half-Heusler TaRuSb, $\mathrm{C_{Sb}}$ defect by ML-DFT-HSE06 (remark: further charges may be stable) -> charge-state transition level (+1/0) referenced to the VBM 0.4 eV
La$_{4}$Al$_{2}$O$_{9}$ in P2$_{1}$/c, #14, $\mathrm{Zr_{La}}$ defect by ML-r²SCAN with HSE06 band edges (remark: further charges may be stable) -> charge-state transition level (+1/0) referenced to the VBM 5.1 eV